{"formula": "ScSbSe3", "sg": "P21/m", "xc": "ML-r2SCAN+rVV10", "remark": "without LO-TO splitting", "maximum zone-center phonon frequency (no LO-TO splitting) [cm-1]": 271}
{"formula": "La6TcO12", "sg": "R-3", "xc": "ML-r2SCAN meta-GGA", "remark": "without LO-TO splitting", "maximum zone-center phonon frequency (no LO-TO splitting) [cm-1]": 675}
{"formula": "GeNaBr3", "sg": "Pnma", "xc": "ML-r2SCAN+U+rVV10", "remark": "without LO-TO splitting", "maximum zone-center phonon frequency (no LO-TO splitting) [cm-1]": 214}
{"formula": "Zr10FeNi2Sb8", "sg": "I-42m", "xc": "ML-r2SCAN+rVV10", "remark": "without LO-TO splitting", "maximum zone-center phonon frequency (no LO-TO splitting) [cm-1]": 255}
{"formula": "SbNiIrO6", "sg": "P42nm", "xc": "ML-r2SCAN+U", "remark": "without LO-TO splitting", "maximum zone-center phonon frequency (no LO-TO splitting) [cm-1]": 777}
{"formula": "C8H15F6N2P", "sg": "P21/m", "xc": "ML-r2SCAN meta-GGA", "remark": "without LO-TO splitting", "maximum zone-center phonon frequency (no LO-TO splitting) [cm-1]": 3244}
{"formula": "InReO4", "sg": "C2/m", "xc": "ML-r2SCAN+U", "remark": "without LO-TO splitting", "maximum zone-center phonon frequency (no LO-TO splitting) [cm-1]": 886}
{"formula": "cubic Pm2O3", "xc": "ML-HSE06 hybrid DFT", "remark": "without LO-TO splitting", "maximum zone-center phonon frequency (no LO-TO splitting) [cm-1]": 558}
{"formula": "ZnCdSi2P4", "sg": "I-4", "xc": "ML-r2SCANh", "remark": "without LO-TO splitting", "maximum zone-center phonon frequency (no LO-TO splitting) [cm-1]": 493}
{"formula": "RaAgAuGeS4", "sg": "C2", "xc": "ML-r2SCAN+rVV10", "remark": "without LO-TO splitting", "maximum zone-center phonon frequency (no LO-TO splitting) [cm-1]": 396}
{"formula": "Cs2ThI5Cl", "sg": "P1", "xc": "ML-r2SCAN+rVV10", "remark": "without LO-TO splitting", "maximum zone-center phonon frequency (no LO-TO splitting) [cm-1]": 225}
{"formula": "CaZrO3", "sg": "Pbcm", "xc": "ML-r2SCAN meta-GGA", "remark": "without LO-TO splitting", "maximum zone-center phonon frequency (no LO-TO splitting) [cm-1]": 773}